These calculated values have been blurred a little, so none is exact.

Method: approximate DFT-r2SCAN; property: migration barrier in all three dimensions; structure: Ti interstitial migration in zinc-blende ZnS (F-43m, 1+ charge state, unpaired electrons: 3) (remark: If the spin changes on the way, to 1 unpaired electrons, the barrier in r2SCAN could be as low as 1.22 eV; If the spin changes on the way, to 1 unpaired electrons, the barrier in HSE06 could be as low as 1.34 eV); value: 1.1 eV.
For S interstitial migration in fluorite-type CaF2 (Fm-3m, 2+ charge state), the migration barrier in all three dimensions expected from approximate DFT-r2SCAN is 0.39 eV.
With approximate DFT-r2SCAN, the migration barrier along [0 0 1] for He interstitial migration in polar orthorhombic HfO2 (Pca21, neutral charge state) is 1.34 eV.
Question: For Sn migration by the vacancy mechanism in CaF2 (Fm-3m, fluorite-type, on Ca's site, paired with a vacancy of Ca, charge 0), what is the migration barrier in all three dimensions in approximate DFT-HSE06? Answer: about 1.93 eV.
System: Be interstitial migration in 3C-SiC (F-43m, 2+ charge state); functional: approximate DFT-r2SCAN; migration barrier in all three dimensions: 2.74 eV.
For a system consisting of vacancy-mediated Re diffusion on the Mo sublattice in Mo, the approximate DFT-r2SCAN migration barrier in all three dimensions is 1.7 eV.
If you need the migration barrier in all three dimensions for Pd interstitial migration in bixbyite Sc2O3 (Ia-3, neutral charge state), approximate DFT-HSE06 gives about 1.07 eV.
The approximate DFT-HSE06 data give the migration barrier in all three dimensions for Zn interstitial migration in diamond-cubic C (Fd-3m, 2+ charge state) as 0.9 eV.
With the approximate DFT-HSE06 functional, the migration barrier in all three dimensions for vacancy-mediated Te diffusion on the Si sublattice in Si (neutral charge state, unpaired electrons: 2) (remark: If the spin changes on the way, to 0 unpaired electrons, the barrier in r2SCAN could be as low as 1.95 eV; If the spin changes on the way, to 0 unpaired electrons, the barrier in HSE06 could be as low as 1.97 eV) works out to about 1.99 eV.
